{"compound": "Co8NbRe3", "space_group": "R3m", "method": "ML-DFT-r2SCAN", "highest plasma frequency ω_p in any direction [eV]": 2.79}
{"compound": "Ag3GeF8", "space_group": "C222", "method": "ML-DFT-r2SCAN", "highest plasma frequency ω_p in any direction [eV]": 0.74}
{"compound": "Mn2Tc3N", "space_group": "P4/mmm", "method": "ML-DFT-r2SCAN", "highest plasma frequency ω_p in any direction [eV]": 4.33}
{"compound": "TaLa4N5", "space_group": "I4/m", "method": "ML-DFT-r2SCAN", "highest plasma frequency ω_p in any direction [eV]": 4.08}
{"compound": "InZr6Y", "space_group": "Cmc2_1", "method": "ML-DFT-r2SCAN", "highest plasma frequency ω_p in any direction [eV]": 2.28}
{"compound": "Zr3Ni2In", "space_group": "P4/mmm", "method": "ML-DFT-r2SCAN", "highest plasma frequency ω_p in any direction [eV]": 3.83}
{"compound": "Sn4YAu3Sr2", "space_group": "P-4m2", "method": "ML-DFT-r2SCAN", "highest plasma frequency ω_p in any direction [eV]": 4.05}
{"compound": "Ca2Zr6ScPt6", "space_group": "C2/m", "method": "ML-DFT-r2SCAN", "highest plasma frequency ω_p in any direction [eV]": 3.15}